1. two-layer SnCl₂ slab: ML-r2SCAN+rVV10 (remark: this method failed a lab check) interfacial work of separation 0.247 J/m2
2. tetragonal ZnSO₄(100) surface [I-4, no. 82]: ML-r2SCAN+rVV10 VBM depth below vacuum 8.73 eV
3. amorphous Y50N50 oxynitride with 10% N: ML-r²SCAN (remark: a learned potential made the glass) ε(0) 14.1
4. monoclinic Sr₄Zn₂Ta₂O₁₁ [Cm, no. 8]: ML-r²SCAN bulk modulus K 131 GPa
5. orthorhombic LaCu₃O₆ [Imma, no. 74]: ML-r²SCAN effective mass of a hole (m*h) 3.3 m_e
6. monoclinic Sr₂Ti₃Nb₄O₁₈ [P2₁/c, no. 14]: ML-r²SCAN effective mass of a hole (m*h) 8.2 m_e
7. NiAl(110)/NaF(001) stack: ML-r2SCAN+rVV10 (remark: this method failed a lab check) ideal work of separation (W_sep) 0.40 J/m2
8. monoclinic Sr₄Ca₆V₃Ru₃O₂₆ [C2/c, no. 15], Sr vacancy hopping, ion charge: 3, path: the easiest: ML-HSE06 on a learned potential's paths activation barrier for hopping 1.68 eV